formula  space group  system  functional  result
ordered NaIn₀.₅Ga₀.₅Te₂  I4̄, tetragonal  temperature: 300  ML-r2SCAN  mean κ_lat at 300 K with no phonon–isotope scattering (r2SCAN phonon BTE) 0.66 W/m-K
KVO₃  R3̄, rhombohedral  -  ML-r2SCAN  mean κ_lat at 300 K with no phonon–isotope scattering (r2SCAN phonon BTE) 2.69 W/m-K
Mn₅Fe₂Ge₃O₁₅  P2₁, monoclinic  -  ML-r2SCAN  mean κ_lat at 300 K with no phonon–isotope scattering (r2SCAN phonon BTE) 3.19 W/m-K
LaSnN₂  P3₁21, trigonal  T/K = 300  ML-r2SCAN  phonon thermal conductivity of the isotopically pure crystal 3.4 W/m-K
CsY₃Br₅F₅  R3̄m, rhombohedral  T/K = 300  ML-r2SCAN  phonon thermal conductivity of the isotopically pure crystal 1.08 W/m-K
Cs₃CrSe₄  P4̄3m, cubic  -  ML-r2SCAN  mean κ_lat at 300 K with no phonon–isotope scattering (r2SCAN phonon BTE) 0.35 W/m-K
Mg₂GaTaN₄  Pmn2₁, orthorhombic  T/K = 300  ML-r2SCAN  phonon thermal conductivity of the isotopically pure crystal 50 W/m-K
Mg₃SO₆  R3̄, rhombohedral  -  ML-r2SCAN  mean κ_lat at 300 K with no phonon–isotope scattering (r2SCAN phonon BTE) 11.0 W/m-K
Nb₂V₇Ag₃O₂₄  P2₁2₁2₁, orthorhombic  temperature: 300  ML-r²SCAN+rVV10  mean κ_lat at 300 K with no phonon–isotope scattering (r2SCAN phonon BTE) 0.90 W/m-K
H2Si4C4O  R-3m  at 300 K  ML-r2SCAN  phonon thermal conductivity of the isotopically pure crystal 78 W/m-K
HAsTeO₅  P1̄, triclinic  -  ML-r²SCAN+rVV10  mean κ_lat at 300 K with no phonon–isotope scattering (r2SCAN phonon BTE) 3.17 W/m-K
Ba₃MgNi₃Os₂O₁₅  R3̄, rhombohedral  T/K = 300  ML-r2SCAN  phonon thermal conductivity of the isotopically pure crystal 3.3 W/m-K
ordered AlAs₀.₅P₀.₅  I4̄2d, tetragonal  T/K = 300  ML-r2SCAN  phonon thermal conductivity of the isotopically pure crystal 53 W/m-K
NaGdTi₃CuO₉  P2₁/c, monoclinic  T/K = 300  ML-r²SCAN+U  phonon thermal conductivity of the isotopically pure crystal 3.00 W/m-K
Li₅Zr₃Ni₄AgSb₆  P31m, trigonal  T/K = 300  ML-r2SCAN  phonon thermal conductivity of the isotopically pure crystal 4.1 W/m-K
MgTiZn₃O₆  Pm, monoclinic  T/K = 300  ML-r2SCAN  phonon thermal conductivity of the isotopically pure crystal 12.5 W/m-K
BaLaAuS₃  Cmcm, orthorhombic  T/K = 300  ML-r²SCAN+rVV10  phonon thermal conductivity of the isotopically pure crystal 1.22 W/m-K
NaBe₂(BO₃)F₂  C2, monoclinic  -  ML-r2SCAN  mean κ_lat at 300 K with no phonon–isotope scattering (r2SCAN phonon BTE) 3.4 W/m-K
MgZn₂Ag₆Ge₃S₁₂  P1, triclinic  -  ML-r2SCAN  mean κ_lat at 300 K with no phonon–isotope scattering (r2SCAN phonon BTE) 0.53 W/m-K
LuBiS₃  Pnma, orthorhombic  temperature: 300  ML-r2SCAN  mean κ_lat at 300 K with no phonon–isotope scattering (r2SCAN phonon BTE) 1.86 W/m-K
FeSbO3  P21/c  -  ML-r2SCAN  mean κ_lat at 300 K with no phonon–isotope scattering (r2SCAN phonon BTE) 2.98 W/m-K
MgIn₂F₈  C2/m, monoclinic  T/K = 300  ML-r²SCAN+rVV10  phonon thermal conductivity of the isotopically pure crystal 4.7 W/m-K
Ag₂NiCr₂S₆  C2/m, monoclinic  -  ML-r2SCAN  mean κ_lat at 300 K with no phonon–isotope scattering (r2SCAN phonon BTE) 5.6 W/m-K
Gd₃AlGa₂O₉  Cmcm, orthorhombic  -  ML-r2SCAN  mean κ_lat at 300 K with no phonon–isotope scattering (r2SCAN phonon BTE) 4.5 W/m-K
Na₃Al₇VSb₇Te₂₈O₄  Fm3̄m, cubic  temperature: 300  ML-r2SCAN  mean κ_lat at 300 K with no phonon–isotope scattering (r2SCAN phonon BTE) 0.52 W/m-K
Cd₂HfSnO₆  P2₁/c, monoclinic  T/K = 300  ML-r2SCAN  phonon thermal conductivity of the isotopically pure crystal 3.7 W/m-K
NdBi₃S₆  P2₁/m, monoclinic  -  ML-r²SCAN+rVV10  mean κ_lat at 300 K with no phonon–isotope scattering (r2SCAN phonon BTE) 1.46 W/m-K
Mg3BaSe4  P-43m  -  ML-r²SCAN+rVV10  mean κ_lat at 300 K with no phonon–isotope scattering (r2SCAN phonon BTE) 3.6 W/m-K
NaKSeO  Cc, monoclinic  T/K = 300  ML-r2SCAN  phonon thermal conductivity of the isotopically pure crystal 0.97 W/m-K
Sr5Dy6O14  Cmc21  -  ML-r2SCAN  mean κ_lat at 300 K with no phonon–isotope scattering (r2SCAN phonon BTE) 2.58 W/m-K
ScMnGeAsO₆  R3̄, rhombohedral  T/K = 300  ML-r2SCAN  phonon thermal conductivity of the isotopically pure crystal 7.1 W/m-K
ordered Ba₀.₅Sr₀.₅O  Pnma, orthorhombic  T/K = 300  ML-r2SCAN  phonon thermal conductivity of the isotopically pure crystal 2.98 W/m-K